{"formula": "trigonal CaZn2As2", "sg": "P-3m1, #164", "case": "substitutional Sn on the As site", "xc": "ML-HSE06", "remark": "further charges may be stable", "(0/1−) defect level above the top of the valence band [eV]": 0.16}
{"formula": "rhombohedral GaAlO3", "sg": "R32, #155", "case": "substitutional Mg on the Ga site", "xc": "ML-HSE06", "remark": "further charges may be stable", "(0/1−) defect level above the top of the valence band [eV]": 0.69}
{"formula": "monoclinic Mg2ZnO3", "sg": "C2/m, #12", "case": "substitutional Ca on the Mg site", "xc": "ML-HSE06", "remark": "further charges may be stable", "(0/1−) defect level above the top of the valence band [eV]": 5.34}
{"formula": "monoclinic Zn2Ge2AsP3", "sg": "C2, #5", "case": "substitutional Li on the Zn site", "xc": "ML-r2SCAN with HSE06 band edges", "remark": "further charges may be stable", "(0/1−) defect level above the top of the valence band [eV]": 0.01}
{"formula": "tetragonal zinc silicon diarsenide", "sg": "I-42d, #122", "case": "substitutional Pt on the Si site", "xc": "ML-DD-RSH-CAM", "remark": "further charges may be stable", "(0/1−) defect level above the top of the valence band [eV]": 0.87}
{"formula": "PNF2", "sg": "Cmc21", "case": "N on F's site", "xc": "ML-r2SCAN+rVV10 with HSE06 band edges", "remark": "further charges may be stable", "(0/1−) defect level above the top of the valence band [eV]": 3.47}
{"formula": "orthorhombic CsInSb3As", "sg": "Pnma, #62", "case": "substitutional Mg on the In site", "xc": "ML-r2SCAN with HSE06 band edges", "remark": "further charges may be stable", "(0/1−) defect level above the top of the valence band [eV]": 0.06}
{"formula": "monoclinic zinc oxysulphate", "sg": "P21/m, #11", "case": "substitutional Li on the Zn site", "xc": "ML-r2SCAN with HSE06 band edges", "remark": "further charges may be stable", "(0/1−) defect level above the top of the valence band [eV]": 1.33}
{"formula": "rhombohedral NaDySe2", "sg": "R-3m, #166", "case": "substitutional N on the Se site", "xc": "ML-HSE06", "remark": "further charges may be stable; 4f levels left out", "(0/1−) defect level above the top of the valence band [eV]": 0.34}
{"formula": "tetragonal Ba2MgGe2O7", "sg": "P-421m, #113", "case": "substitutional Fe on the Mg site", "xc": "ML-HSE06", "remark": "further charges may be stable", "(0/1−) defect level above the top of the valence band [eV]": 5.51}
{"formula": "trigonal SmAgTe2", "sg": "P3m1, #156", "case": "Te-on-Sm antisite", "xc": "ML-HSE06", "remark": "further charges may be stable; 4f levels left out", "(0/1−) defect level above the top of the valence band [eV]": 0.60}
{"formula": "γ-dicalcium germanate", "case": "substitutional Li on the Ca site", "xc": "ML-DD-RSH-CAM", "remark": "further charges may be stable", "(0/1−) defect level above the top of the valence band [eV]": 2.87}